formula, symmetry, functional, predicted electronic band gap [eV]
Si10H7F2MgO2, P-1, ML-DFT-HSE06, 2.38
C4H14Br2N2OV, C2/c, ML-DFT-HSE06, 4.16
MgAl3(NO2)F12, P-1, ML-DD-r²SCANH with spin-orbit coupling, 9.63
SrMgGe5Sb2Te10, C2/m, ML-DFT-HSE06, 0.83
K2ZnSnTe4, I-4, ML-DFT-HSE06, 1.59
Zr6In2N, Fm-3m, ML-DFT-HSE06, 0.00
Rb3Pu(PO4)2, I4/mmm, ML-DFT-HSE06, 3.54
Ga3Ge3Te2As3Se, P-6m2, ML-DD-r²SCANH with spin-orbit coupling, 0.77
C26H22MnN12, P-1, ML-DFT-HSE06, 3.15
ThMo2N2, P-3m1, ML-DFT-HSE06, 0.00
Cs2MgHfS4, Fddd, ML-HSE06 with spin-orbit coupling, 4.15
CoIr2PtRh4, I4mm, ML-DFT-HSE06, 0.00
Zn3W2O9, P21/m, ML-DD-RSH-CAM with spin-orbit coupling, 6.92
CoSnF4, C2/c, ML-DFT-HSE06, 4.02
Ba2TaN3, C2/c, ML-DFT-HSE06, 3.12
Ag2CrCl4, C2/m, ML-DFT-HSE06, 2.52